All values below are estimates from a machine-learned model of what the named method would give, not calculations or measurements. Some random noise has been added.

At the ML-estimated HSE06 hybrid DFT level, the stepwise interstitial binding energy for an extra ruthenium atom between lattice sites bound to a complex of one vacancy and four Al on adjoining lattice sites in diamond cubic Si (Fd-3m) (remark: all defects neutral) is about 2.5 eV.
The ML-estimated r2SCAN+rVV10 number for the relaxed separation energy per unit area of an interface holding 0.85 ML of sulfur between Al(111) and YB6(111) (calcium hexaboride type) (remark: this method has passed no lab check, and failed one on pairs that react) is about 1.1 J m⁻².
For Sc_i–Zn_Ga in beta-gallium oxide, the binding energy (positive if they attract) (between neutral defects) expected from ML-estimated HSE06 hybrid DFT is 4.5 eV.
The ML-estimated HSE06 hybrid DFT result for the interstitial-to-cluster binding energy of the complex formed when the Li_i defect joins a complex of one vacancy and one B on adjoining lattice sites in Si (remark: all defects neutral) is 2.2 eV.
According to ML-estimated r2SCAN meta-GGA, the relaxed work of separation (cost per unit area of detaching the film, with the impurity on the more favourable face) for the Pt(001)/O-terminated PdCoO2(0001) (delafossite type) stack with nitrogen at a coverage of 0.55 ML between the layers (remark: not checked against measurements) equals 0.17 J m⁻².
The table lists the ML-estimated HSE06 hybrid DFT binding energy (positive if they attract) (between neutral defects) for B on Si's site next to Ni on Ge's site in zinc-blende SiGe (F-43m, an ordered alloy) as about -0.31 eV.
Evaluating the binding energy (positive if they attract) (between neutral defects) for Bi replacing S adjacent to F replacing S in 2H-WS₂ (#194) with ML-estimated HSE06 hybrid DFT gives 0.8 eV.
Using ML-estimated r2SCAN meta-GGA, we find that the interfacial segregation energy (energy at the preferred interface site, taking the semiconductor interior as zero) for selenium on a host lattice site at the interface between Os and Ge(110) (remark: an idealized interface) is -1.9 eV.
In the case of the oxygen–ruthenium complex (Oᵢ–Ruᵢ) in cubic boron arsenide (F4̄3m), the binding energy (energy released on pairing) for neutral defects from ML-estimated HSE06 hybrid DFT is 1.01 eV.
Within the ML-estimated r2SCAN+rVV10 approximation, the relaxed work of separation (cost per unit area of detaching the film, with the impurity on the more favourable face) for Mo(110) in contact with ZrN(110) (rock salt type) across an interface containing nitrogen at a coverage of 1/4 ML (remark: this method has passed no lab check, and failed one on pairs that react) takes the value about 3.3 J m⁻².
Checked the ML-estimated HSE06 hybrid DFT complex binding energy (neutral pair from neutral constituents, energy released on pairing) for a Cr–C defect pair (Cr_Ge–C_Ge) in diamond-cubic germanium (Fd-3m) and got 0.7 eV.
